{"formula": "Pd(111) on Mo2C(101) (ζ-Fe2N structure)", "xc": "ML-r²SCAN+rVV10", "remark": "this method failed a lab check", "work of separation [J/m²]": 4.0}